Estimates, from a fitted model

For each compound: ML-estimated conductivity effective mass of electrons [m₀]; ML-estimated volume per atom [Å³/atom]; ML-estimated melting temperature [K]; ML-estimated fundamental band gap [eV]; ML-estimated electronic dielectric constant
silver indium oxide AgIn<sub>5</sub>O<sub>8</sub> | 0.23 13.3 1822 2.83 4.14
aluminum gallium indium arsenide Al<sub>0.6</sub>Ga<sub>0.4</sub>In<sub>3</sub>As<sub>4</sub> | 0.040 26 1213 0.80 11.2
terbium bromide Tb<sub>2</sub>Br<sub>5</sub> | 1.5 31 963 1.45 4.65
zinc strontium selenide Zn<sub>0.71</sub>Sr<sub>0.29</sub>Se | 0.23 25 1439 2.68 5.7
BaHO<sub>4</sub>V | 5.4 14.1 1203 3.51 3.36
Ge<sub>7</sub>Se<sub>5</sub>Te<sub>2</sub> | 0.20 25 854 0.71 28.2
Cd<sub>1.15</sub>In<sub>1.7</sub>Sn<sub>0.15</sub>O<sub>3.84</sub>Se<sub>0.16</sub> | 0.21 13.7 1757 3.00 4.18
potassium technetium bromide K<sub>2</sub>TcBr<sub>6</sub> | 1.4 31 856 1.93 3.83
Sc12Si2Ir9Pb6Se16 | 0.78 21 1605 0.50 13.2
zinc aluminum iron oxide Zn<sub>2</sub>AlFeO<sub>5</sub> | 9 10.5 1754 2.39 4.04
strontium lanthanum tin oxide Sr<sub>0.92</sub>La<sub>0.08</sub>SnO<sub>3</sub> (Pnma, #62) | 0.38 13.3 2156 4.41 3.83
Cd<sub>0.493</sub>Co<sub>0.957</sub>In<sub>1.1</sub>Sn<sub>0.45</sub>O<sub>4</sub> | 0.27 12.2 1780 2.22 4.16
strontium calcium manganese telluride SrCaMn<sub>2</sub>Te<sub>4</sub> | 0.72 31 1424 1.54 7.4
zinc strontium nitride Zn<sub>2.4</sub>Sr<sub>0.6</sub>N<sub>2</sub> (Ia-3, #206) | 0.13 13.0 1501 1.45 6.8
Cd<sub>3</sub>Ge<sub>3</sub>O<sub>12</sub>Y<sub>2</sub> | 0.35 13.0 1742 3.86 3.56
potassium vanadium selenide K<sub>3</sub>VSe<sub>4</sub> | 1.8 31 978 1.82 4.53
FNa<sub>3</sub>S | 0.37 17.3 1188 4.23 2.83
SbTe<sub>3</sub>Tl<sub>3</sub> | 0.25 33 626 0.71 15.6
Ba2NF (R-3m) | 0.60 23 1460 1.90 4.63
As<sub>2</sub>KO<sub>9</sub>ScSi | 0.74 14.3 1494 5.20 2.87
cesium molybdenum selenide Cs<sub>2</sub>MoSe<sub>4</sub> | 1.6 37 932 1.83 4.68
potassium cadmium mercury arsenide K<sub>11</sub>Cd<sub>2</sub>Hg<sub>3</sub>As<sub>7</sub> | 0.16 34 942 0.84 6.8
ORuSe (Pbca, #61) | 0.62 13.7 1558 1.20 12.2
Na3As0.92P0.08 | 0.11 25 1119 1.04 7.0
H<sub>3</sub>Tl | 0.46 14.6 368 3.55 5.1
O<sub>34</sub>Te<sub>11</sub> | 0.59 11.4 1338 3.17 4.53
Mg2BeSe2S | 0.31 21 1494 4.32 4.58
DyITe | 0.8 38 1535 2.07 5.8
magnesium chromium selenide MgCr<sub>2</sub>Se<sub>4</sub> | 0.49 22 1541 1.41 7.4
lead europium telluride Pb<sub>0.98</sub>Eu<sub>0.02</sub>Te | 0.057 33 1208 0.35 31.3
PtSc2S4 | 0.61 20 1726 1.27 7.8
BiClSe (P6<sub>3</sub>mc, #186) | 0.31 28 806 1.33 8.6